Estimated by a model fitted to DFT

Within estimated r2SCAN+rVV10, Fd-3m Si(110) on Cmc21 HfGeTe4(010) is found to have a work of separation W_sep of 0.8 J/m².